Estimates for ideal, clean interfaces

compound; theory; remark; ideal work of separation [J/m²]
Pm-3m PdCu3(111)/P2_1/m HfSe3(001) interface; estimated r²SCAN+rVV10; this method failed a lab check: work of separation; 1.3